BaAlBO4 in R3, O migration by the vacancy mechanism, charge: -2, path: the easiest / ML-HSE06 on a learned potential's paths / activation energy for migration: 0.59 eV
Zr4CaTe5 in C2/m / ML-r2SCAN+rVV10 / bare plasma frequency ωpl: 2.38 eV
amorphous SiO₂/HfO₂ interface modified by an oxide layer of 75 at.% Gd and 25 at.% Ho on a cation basis / ML-r2SCAN (remark: a learned potential made the glass; this method failed a lab check; the HfO2 is largely crystalline) / Vt shift: -0.419 V
a-Si₁₆.₁Ti₁₅.₁W₁.₆O₆₇.₂ / ML-r2SCAN (remark: a learned potential made the glass) / static relative permittivity: 9.1
Fm-3m SrF2(110) on P21/c La2SiO5(10-1) / ML-r2SCAN+rVV10 (remark: this method failed a lab check) / ideal work of separation: 0.92 J/m2
interface of KₓAg₁₋ₓNbO₃ (x = 0.5) with KTaO₃, strained to Ba₀.₅Sr₀.₅TiO₃ (001) / an ML model of a dielectric-dependent hybrid + SOC (remark: this method failed a lab check) / electron barrier from the first layer into the second layer: 0.59 eV
interface between a-Si₀.₆Ge₀.₄O₁.₇₁N₀.₁₉ and 4H-SiC / ML-r2SCAN with hybrid band edges (remark: a learned potential made the glass; this method failed a lab check) / electron barrier from the semiconductor into the insulator: 1.48 eV
monoclinic GaSr₂SiP in P2₁/m, no. 11, Cr at the Ga position (CrGa) / ML-HSE06 (remark: further charges may be stable) / (0/-) defect level above the top of the valence band: 0.30 eV
interface of YScO₃ with SrₓCa₁₋ₓHfO₃ (x = 0.5), strained to NaNbO₃ (001) / an ML model of a dielectric-dependent hybrid + SOC (remark: this method failed a lab check) / hole barrier from the first layer into the second layer: 0.53 eV
(0001)-oriented hexagonal O₂SnC surface in P6₃/mmc, no. 194 / ML-RPBE / carbon adsorption energy calculated with the RPBE functional: 4.80 eV
a-Nb₂₂.₃Ba₁₁O₆₆.₇ / ML-r2SCAN+rVV10 (remark: a learned potential made the glass) / mass density: 4.77 g/cm³
a-GaGeSiSe (atomic ratio Ga:Ge:Si:Se = 12:7:31:50) / ML-HSE06 (remark: a learned potential made the glass) / predicted band gap excluding tail states: 2.25 eV
orthorhombic Ni₂Ba₂SiP in Cmc2₁, no. 36 / ML-r2SCAN / bulk modulus B0: 61 GPa
(10-14)-oriented rhombohedral ZnAl₂O₇B₂ surface in R32, no. 155 / ML-r2SCAN / ionization energy: 7.14 eV
a-ZrO₂ covered by Cd₃Ru, with 4.5 O/nm² at the interface / ML-r2SCAN (remark: a learned potential made the glass; this method failed a lab check) / effective work function of the metal on the dielectric: 4.71 eV
orthorhombic HAlO₂ in Pna2₁, no. 33, Be at the Al position (BeAl) / ML-HSE06 (remark: further charges may be stable) / (0/-) defect level above the top of the valence band: 1.35 eV